Estimated by a model fitted to DFT

| formula | theory | remark | work of separation per unit area [J/m2] |
|---|---|---|---|
| Fm-3m LaH2(110) on P4mm PbTiO3(100) | estimated r²SCAN+rVV10 | this method failed a lab check: work of separation | 2.1 |